Estimates for ideal, clean interfaces

[surrogate r²SCAN+rVV10] monoclinic SrSiO₃(100)/cubic InAs(110): ideal work of separation = 0.56 J m⁻²
[surrogate r²SCAN+rVV10] interface between Sr(111) and ScB₂(101̄1) (remark: this method has passed no lab check, and failed one on pairs that react): ideal work of separation = 1.56 J m⁻²
[surrogate r²SCAN+rVV10] Pnma MoGe2(001) on P63/mmc Os(0001): ideal work of separation = 4.22 J m⁻²
[surrogate r²SCAN+rVV10] P63/mmc Mg(0001) on Pm-3m RuAl(111): ideal work of separation = 3.28 J m⁻²
[surrogate r²SCAN+rVV10] B2 HoRh(110)/tetragonal NaMgAs(101) (remark: this method failed a lab check: work of separation): ideal work of separation = 1.08 J m⁻²
[surrogate r²SCAN+rVV10] L12 VRh₃(110)/cubic ZrB₁₂(100): ideal work of separation = 4.33 J m⁻²
[surrogate r²SCAN+rVV10] Fm-3m BaSe(100) on I-42d CuBS2(101): ideal work of separation = 0.91 J m⁻²
[surrogate r²SCAN+rVV10] cubic NiAl(110)/orthorhombic SrCaGe(001) (remark: this method failed a lab check: work of separation): ideal work of separation = 1.46 J m⁻²
[surrogate r²SCAN+rVV10] interface between Rh(111) and CaTiO₃(100) (remark: this method failed a lab check: a work of adhesion's change between two substrates): ideal work of separation = 1.16 J m⁻²
[surrogate r²SCAN+rVV10] Fm-3m Th(100) on Fm-3m Co2MnGa(100): ideal work of separation = 3.78 J m⁻²
[surrogate r²SCAN+rVV10] β-Ta₂N(0001)/cubic BN(111)A (remark: this method failed a lab check: work of separation): ideal work of separation = 5.03 J m⁻²
[surrogate r²SCAN+rVV10] Pmmn RuB2(100) on P6/mmm MgB2(10-10): ideal work of separation = 3.72 J m⁻²
[surrogate r²SCAN+rVV10] Im-3m Na(100) on Pm-3m LaCd(100): ideal work of separation = 0.79 J m⁻²
[surrogate r²SCAN+rVV10] hexagonal Ho(101̄0)/hexagonal Hf(0001): ideal work of separation = 3.03 J m⁻²
[surrogate r²SCAN+rVV10] β-Ta₂N(101̄0)/trigonal Ti₆O(101̄0): ideal work of separation = 5.99 J m⁻²
[surrogate r²SCAN+rVV10] cubic ScSe(100)/monoclinic Nb₂Se(001): ideal work of separation = 0.88 J m⁻²
[surrogate r²SCAN+rVV10] Fm-3m Pt(111) on Pnma Sr3SiO(010) (remark: this method failed a lab check: work of separation): ideal work of separation = 2.13 J m⁻²
[surrogate r²SCAN+rVV10] tetragonal CoSn₂(101)/fluorite-type DyH₂(110): ideal work of separation = 1.41 J m⁻²
[surrogate r²SCAN+rVV10] hexagonal PdTe(101̄0)/tetragonal TaO₂(110): ideal work of separation = 0.9 J m⁻²
[surrogate r²SCAN+rVV10] CsCl-type NdZn(111)/rhombohedral Sb(0001): ideal work of separation = 1.84 J m⁻²
[surrogate r²SCAN+rVV10] Pm-3m TlBr(110) on Ia-3 La2O3(110): ideal work of separation = 0.8 J m⁻²
[surrogate r²SCAN+rVV10] Pt(001) on B-ended VB2(0001) (aluminium diboride structure) (remark: this method has passed no lab check, and failed one on pairs that react): ideal work of separation = 4.43 J m⁻²
[surrogate r²SCAN+rVV10] Pm-3m CoGa(110) on P63/m Ti3Se4(10-10): ideal work of separation = 1.57 J m⁻²
[surrogate r²SCAN+rVV10] monoclinic Nb₆C₅(110)/cubic AcH₂(111): ideal work of separation = 2.23 J m⁻²
[surrogate r²SCAN+rVV10] interface between RuAl(110) and Ca-terminated CaSnO₃(010) (remark: this method failed a lab check: a work of adhesion's change between two substrates): ideal work of separation = 1.15 J m⁻²
[surrogate r²SCAN+rVV10] orthorhombic GeAsSe(001)/cubic RbCaF₃(100): ideal work of separation = 0.27 J m⁻²
[surrogate r²SCAN+rVV10] P63/mmc Ti(10-11) on Cmcm TiSi2(021): ideal work of separation = 4.11 J m⁻²
[surrogate r²SCAN+rVV10] bcc Li(111)/α-Mg₃Sb₂(101̄1) (remark: this method failed a lab check: work of separation): ideal work of separation = 1.08 J m⁻²
[surrogate r²SCAN+rVV10] orthorhombic Ge₂ON₂(110)/hexagonal ZnO(101̄0): ideal work of separation = 2.09 J m⁻²
[surrogate r²SCAN+rVV10] hexagonal Be(101̄0)/mullite-type Bi₂Al₄O₉(100) (remark: this method failed a lab check: work of separation): ideal work of separation = 0.94 J m⁻²
[surrogate r²SCAN+rVV10] tetragonal TiAl₃(101)/tetragonal NbAs(001): ideal work of separation = 4.28 J m⁻²
[surrogate r²SCAN+rVV10] Fd-3m YPt2(110) on P63/mmc Ti2AlC(0001): ideal work of separation = 4.34 J m⁻²